Learned estimates of DFT results (not first-principles results)

Calculations on the Zn–Co antisite pair in orthorhombic Co<sub>3</sub>ZnGa<sub>3</sub> [Pmma] (charge: 0) with ML-DFT (r2SCAN) yield a total energy change on exchanging the positions of two nearby atoms of 0.4 eV.

Calculations on In<sub>0.375</sub>Ga<sub>0.625</sub>As<sub>0.5</sub>Sb<sub>0.5</sub>/GaAs<sub>1−x</sub>Sb<sub>x</sub> (x = 0.8125) on In<sub>0.6875</sub>Ga<sub>0.3125</sub>As(001) with ML-HSE06 + spin-orbit coupling (remark: this method failed a lab check) yield a VBO (In<sub>0.375</sub>Ga<sub>0.625</sub>As<sub>0.5</sub>Sb<sub>0.5</sub> − GaAs<sub>0.1875</sub>Sb<sub>0.8125</sub>) of -0.1 eV.

With ML-DFT (r2SCAN), we obtain for tetragonal CaAu<sub>6</sub>Al<sub>2</sub> [P4/mmm] a modulus of elasticity in shear of 21 GPa.

With ML-r2SCAN+rVV10 with HSE06 band edges, we obtain for trigonal Sc<sub>2</sub>C(10-10) on a tetragonal PbTiO<sub>3</sub>(210) substrate, lattice match 2 (remark: this method failed a lab check) an n-type Schottky barrier of 0.3 eV.